{"compound": "junction between In₀.₂₅Ga₀.₇₅As₀.₆₈₇₅Sb₀.₃₁₂₅ and InₓGa₁₋ₓAs (x = 0.5) (substrate: GaAs₀.₆₈₇₅Sb₀.₃₁₂₅(001))", "method": "ML-HSE06 with spin–orbit coupling", "remark": "this method failed a lab check", "band offset CBM(second layer) − CBM(first layer) [eV]": -0.21}
{"compound": "junction between AlAs₁₋ₓSbₓ (x = 0.125) and In₀.₅Al₀.₁₂₅Ga₀.₃₇₅As₀.₂₅P₀.₇₅ (substrate: GaAs(001))", "method": "ML-HSE06 with spin–orbit coupling", "remark": "this method failed a lab check", "band offset CBM(second layer) − CBM(first layer) [eV]": 0.04}